Surrogate-model predictions

R-3m Ba3V2O8(0001) on P63/mmc MoSe2(0001)
functional: ML-r2SCAN+rVV10
ideal work of separation (W_sep): 0.3 J/m2

Pm-3m LaMg(100) on C2/c Cu6Sn5(001)
functional: ML-r2SCAN+rVV10
ideal work of separation (W_sep): 2.43 J/m2

NbGa₃(001) (I4/mmm)/BaTe₂(101) (I4/mcm)
functional: ML-r2SCAN+rVV10
remark: this method failed a lab check: work of separation
ideal work of separation (W_sep): 1.32 J/m2

Bi(0001) on Ti-ended Ti2AlC(0001) (211 MAX structure)
functional: ML-r2SCAN+rVV10
remark: this method has passed no lab check, and failed one on pairs that react
separation work: 2.24 J/m2